Machine-learning estimates, not calculations

When the Al_La-F_i complex in hexagonal La2O3 (P-3m1) is calculated with ML-estimated hybrid DFT (HSE06), the binding energy E_b (neutral pair from neutral constituents, energy released on pairing) is 0.38 eV.